Sr2CuGeSi2 (space group Fmmm), (113) surface by ML-DFT (r2SCAN) → workfunction 3.38 eV
K₂FePu₃O₁₂ (space group No. 12), neutral potassium monovacancy (V_K), K-rich by ML-DFT (r2SCAN) → energy of formation 4.92 eV
gallium nitride (space group No. 186), substitutional iron impurity at the gallium site (Fe_Ga) by ML-r2SCAN with HSE06 band edges (remark: further charges may be stable) → (+1/0) thermodynamic transition level above the valence band edge 0.43 eV
LaZn7 (space group Immm) by ML-DFT (r2SCAN) → B0 81 GPa
Al0.75Ga0.25As0.5625Sb0.4375/In0.5Ga0.5As0.75P0.25 on GaAs(001) by ML-HSE06+SOC (remark: this method failed a lab check) → band offset CBM(In₀.₅Ga₀.₅As₀.₇₅P₀.₂₅) − CBM(Al₀.₇₅Ga₀.₂₅As₀.₅₆₂₅Sb₀.₄₃₇₅) -0.40 eV
Na2SrP4O12 (space group I-4) by ML-DFT (r2SCAN) (remark: without LO-TO splitting) → highest optical phonon frequency at Γ 1245 cm^-1
LiMgBeAlTe4 (space group P-1), temperature: 300 by ML-DFT (r2SCAN) → mean κ_lat at 300 K with no phonon–isotope scattering (r2SCAN phonon BTE) 7.3 W m-1 K-1
InAs0.0625P0.9375/InP on InAs0.6875P0.3125(001) by ML-HSE06+SOC (remark: this method failed a lab check) → band offset VBM(InAs₀.₀₆₂₅P₀.₉₃₇₅) − VBM(InP) 0.02 eV
TiMn₃RuP₄ (space group No. 3) by ML-DFT (r2SCAN) → predicted electronic band gap 0.00 eV
ThOs₂P₂ (space group No. 154), (10-12) slab by ML-DFT (r2SCAN) → ionization energy 4.19 eV
junction between Ga₀.₃₇₅In₀.₆₂₅As and Cd₀.₄₃₇₅Mg₀.₅₆₂₅S₀.₃₇₅Se₀.₆₂₅, pseudomorphic on InP(001) by ML-HSE06+SOC (remark: this method failed a lab check) → band offset VBM(In₀.₆₂₅Ga₀.₃₇₅As) − VBM(Cd₀.₄₃₇₅Mg₀.₅₆₂₅S₀.₃₇₅Se₀.₆₂₅) 1.49 eV
amorphous Ti₀.₉In₀.₁O₁.₉₅ on top of Ge by ML-r2SCAN with hybrid band edges (remark: a learned potential made the glass; this method failed a lab check) → band offset CBM(Ti₀.₉In₀.₁O₁.₉₅) − CBM(Ge) 1.11 eV